Surrogate-model predictions

Within surrogate HSE06, an Ag atom occupying an Y site next to substitutional As on the O sublattice in bixbyite Y2O3 is found to have a reaction energy gain for Ag_Y(-2) + As_O(+1) → Ag_Y–As_O(-1) of 1.93 eV.